Estimated by a model fitted to DFT

ML-HSE06 gives Br on O's site next to interstitial Co in polar orthorhombic HfO2 a charge-neutral pair binding energy of 0.97 eV.